Surrogate-model predictions

ZnTe (F-43m), Cl atom occupying a Te site next to F in place of one Te atom
functional: ML-HSE06
remark: shallow levels aren't counted
energy of the +2/0 transition above the valence band top: 1.28 eV

monoclinic ZrO2 (P21/c), first-neighbour pair formed by Nb at a site normally held by Zr and S at a site normally held by O
functional: ML-estimated HSE06
remark: shallow levels aren't counted
thermodynamic +3/+1 level above the valence band: 1.73 eV

h-BN (P63/mmc), C_N-Nb_B pair
functional: ML-HSE06
remark: shallow levels aren't counted
0/-1 thermodynamic level (from VBM): 4.14 eV

c-In2O3, Cd substituting for In paired with Nb at an In site
functional: surrogate HSE06
binding energy (attraction positive) for Cd_In(-1) + Nb_In(+2) → Cd_In–Nb_In(+1): 1.01 eV

zinc-blende GaP (F-43m), Sc on Ga's site next to interstitial N
functional: ML-predicted HSE06
remark: shallow levels aren't counted
CBM-referenced depth of ε(+1/0): 1.83 eV

rutile GeO2, Ni at an interstitial site with P occupying one O site as its nearest neighbour
functional: surrogate HSE06
binding energy (positive if they attract) (P_O(+1) + Ni_i(+2) → P_O–Ni_i(+3)): 0.25 eV

anatase TiO2, 1NN complex of Fe substituting for Ti with one Re atom in place of a host Ti atom
functional: ML-estimated HSE06
remark: shallow levels aren't counted
ε(+3/+2) referenced to the valence band edge: 1.19 eV

HfZrO4 (Pc), vacancy left by a missing Hf atom adjacent to an extra Li atom between lattice sites, an ordered alloy
functional: ML-estimated HSE06
neutral-state association energy: 5.67 eV

tungstenite (WS2) (P63/mmc), Ge occupying one W site and the Nb-on-W substitution on neighbouring sites
functional: ML-predicted HSE06
binding energy of the pair in charge state -3: -1.06 eV

polar orthorhombic HfO2, Re on Hf's site next to a vacancy of Hf
functional: estimated HSE06
binding energy evaluated at the conduction band's bottom: -2.01 eV

orthorhombic YF3, Be_int, q = +2
functional: ML-predicted HSE06
diffusion barrier: 0.86 eV

α-Al2O3, extra, interstitial H atom beside a Co interstitial
functional: surrogate HSE06
fixed-charge binding energy for Co_i(-1) + H_i(-1) → Co_i–H_i(-2): 0.25 eV

wurtzite BeO, O at an interstitial site in the first coordination shell of a single C atom replacing O
functional: ML-HSE06
binding energy in the neutral charge state: 3.26 eV

Y3Al5O12 (Ia-3d), Sb_int^+5, garnet
functional: surrogate HSE06
migration barrier: 2.01 eV

4H-SiC, pair made of vanadium on the Si site and Ni at an interstitial site
functional: surrogate HSE06
remark: shallow levels aren't counted
donor level (0/+) above E_v: 1.22 eV

sinoite (Si2N2O), O_N-V_O complex
functional: surrogate HSE06
remark: shallow levels aren't counted
transition level below conduction band (-2/-3): 0.28 eV